crystal & theory & barrier height for electrons going from Ir$_{3}$BiN to PbSe [eV] \\
\hline
Fm$\bar{3}$m PbSe(100)/Pm$\bar{3}$m Ir$_{3}$BiN(110) stack & ML-r2SCAN+rVV10 with HSE06 band edges & -0.59 \\